{"formula": "amorphous Sb77Sr23 oxide", "xc": "ML-DFT-r2SCAN", "remark": "a learned potential made the glass", "formation energy [eV/atom]": -2.1}
{"formula": "a-Ge₀.₅₇Al₀.₄₃O₁.₁₁N₀.₄₅", "xc": "ML-DFT-r2SCAN", "remark": "a learned potential made the glass", "formation energy [eV/atom]": -2.0}